Estimates for ideal, clean interfaces

cubic Fe(110)/rhombohedral RbTbS₂(101̄4) interface
functional: ML-estimated r²SCAN+rVV10
remark: this method failed a lab check: work of separation
work of separation: 1.57 J m-2

orthorhombic BaB₂Se₆(001)/cubic Mg₂Si(110) interface
functional: ML-estimated r²SCAN+rVV10
work of separation: 0.73 J m-2

tetragonal YSi₂(103)/hexagonal CuScO₂(101̄0) interface
functional: ML-estimated r²SCAN+rVV10
remark: this method failed a lab check: work of separation
work of separation: 0.89 J m-2

cubic V₃Sn(111)/hexagonal Tc(0001) interface
functional: ML-estimated r²SCAN+rVV10
work of separation: 5.1 J m-2

tetragonal TaP(001)/cubic BAs(110) interface
functional: ML-estimated r²SCAN+rVV10
remark: this method failed a lab check: work of separation
work of separation: 3.87 J m-2

F-43m ScNiSb(110) on R-3m NiCl2(0001)
functional: ML-estimated r²SCAN+rVV10
work of separation: 0.37 J m-2

I4/mmm VNi3(112) on I-43d Th3Sb4(110)
functional: ML-estimated r²SCAN+rVV10
remark: this method failed a lab check: work of separation
work of separation: 2.67 J m-2

Fm-3m Co2FeAl(110) on Fm-3m Li2S(110)
functional: ML-estimated r²SCAN+rVV10
remark: this method failed a lab check: work of separation
work of separation: 1.3 J m-2

Rh(111) in contact with wurtzite-structured AlN(112̄0)
functional: ML-estimated r²SCAN+rVV10
remark: this method failed its lab check
work of separation: 2.54 J m-2

Ca(111) in contact with monazite-structured LaPO₄(001)
functional: ML-estimated r²SCAN+rVV10
remark: this method failed a lab check: a work of adhesion's change between two substrates
work of separation: 1.02 J m-2

orthorhombic PtGe₂(110)/hexagonal Ti(101̄1) interface
functional: ML-estimated r²SCAN+rVV10
work of separation: 3.46 J m-2

α-Ga(111)/hexagonal Zr(101̄1) interface
functional: ML-estimated r²SCAN+rVV10
work of separation: 3.16 J m-2